## Rh(111) on PbO(001) (litharge structure)
ML-r²SCAN+rVV10 with HSE06 band edges results
electron Schottky barrier: 0.80 eV

## YMoB4 (space group Pbam, #55)
ML-PBEsol results
electron-phonon resistivity at 300 K: 45.3 μΩ cm

## CsTlCuF6 (space group Imma, #74)
ML-r²SCAN results
m_e*: 1.29 m₀

## melt-quenched amorphous Co0.79Si0.09B0.12
ML-r²SCAN results
remark: a learned potential made the glass
energy of formation from the elements: 0.00 eV/atom

## monolayer MoSSe (Se side down) on NbS2
ML-r²SCAN+rVV10 with HSE06 band edges results
remark: this method failed a lab check
electron Schottky barrier: 1.84 eV

## La32O15N32 (space group P1, #1), neutral Vac_N, at the N-rich extreme
ML-r²SCAN results
ΔE_f: -0.22 eV

## Ra3Mo2O9(0001) surface (space group R-3m, #166), from the bulk band edges
ML-r²SCAN results
VBM depth below vacuum: 4.88 eV

## Zn0.375Cd0.625Se/Hg0.6875Zn0.3125S on InP(001)
ML-HSE06+SOC results
remark: this method failed a lab check
valence-band edge of Zn0.375Cd0.625Se above that of Hg0.6875Zn0.3125S: 0.02 eV